Learned estimates of DFT results for real and hypothetical materials (not simulated directly):

[ML-r²SCAN] Pd3In2 [I4/mmm]: visible light transmittance of a 10 nm film = 50.8 %
[ML-r²SCAN] K1 Rb2 Se12 Sr3 Ta1 V2 [Pm]: predicted minimum vertical gap between the valence and conduction bands = 0.98 eV